# Predictions of a model fitted to DFT for real and hypothetical materials (not simulated directly)

Fe1 Mn3 [Immm], (001)-oriented surface | an ML model of the study of adsorption in HSE06 (starting from r²SCAN's structures) | adsorption energy of H by HSE06: -0.77 eV
hexagonal ZrTe(11-20) on top of hexagonal PbI2(0001) [4H polytype] | ML-r²SCAN+rVV10 (remark: this method failed a lab check) | work of separation: 0.48 J/m²
Ta [Im-3m], dilute Ti solute | ML-DFT (r2SCAN) | heat of solution from its element: 0.30 eV
Cu2 Nb2 O7 [C2/m], (20-1)-oriented surface, from the bulk band edges | ML-DFT (r2SCAN) | ionization potential: 7.36 eV